{"formula": "crystalline Ti₃Au on top of a-ZrO₂", "xc": "ML-r²SCAN", "remark": "a learned potential made the glass; this method failed a lab check", "eWF [eV]": 3.69}
{"formula": "crystalline NbRu on top of a-Al₂O₃, interfacial oxygen 4.5 nm⁻²", "xc": "ML-r²SCAN", "remark": "a learned potential made the glass; this method failed a lab check", "eWF [eV]": 4.55}
{"formula": "Hf₃Bi on top of a-Al₂O₃", "xc": "ML-r²SCAN", "remark": "a learned potential made the glass; this method failed a lab check", "eWF [eV]": 3.76}
{"formula": "AlSi on top of a-SiO₂", "xc": "ML-r²SCAN", "remark": "a learned potential made the glass; this method failed a lab check", "eWF [eV]": 3.93}
{"formula": "YTi on top of a-Al₂O₃", "xc": "ML-r²SCAN", "remark": "a learned potential made the glass; this method failed a lab check", "eWF [eV]": 3.37}
{"formula": "Ni3Ca on amorphous HfO2", "xc": "ML-r²SCAN", "remark": "a learned potential made the glass; this method failed a lab check", "eWF [eV]": 3.48}
{"formula": "CaLu on amorphous Al2O3", "xc": "ML-r²SCAN", "remark": "a learned potential made the glass; this method failed a lab check", "eWF [eV]": 3.27}
{"formula": "crystalline VAlN₂ on top of a-SiO₂", "xc": "ML-r²SCAN", "remark": "a learned potential made the glass; this method failed a lab check", "eWF [eV]": 3.54}
{"formula": "largely disordered AgAl on top of a-HfO₂, interfacial oxygen 4.5 nm⁻²", "xc": "ML-r²SCAN", "remark": "a learned potential made the glass; this method failed a lab check", "eWF [eV]": 3.74}
{"formula": "crystalline HfNbC₂ on top of a-ZrO₂", "xc": "ML-r²SCAN", "remark": "a learned potential made the glass; this method failed a lab check", "eWF [eV]": 3.93}
{"formula": "Ni₃Co on top of a-ZrO₂, interfacial oxygen 7 nm⁻²", "xc": "ML-r²SCAN", "remark": "a learned potential made the glass; this method failed a lab check", "eWF [eV]": 5.39}
{"formula": "AuTi on top of a-HfO₂, interfacial oxygen 7 nm⁻²", "xc": "ML-r²SCAN", "remark": "a learned potential made the glass; this method failed a lab check", "eWF [eV]": 4.11}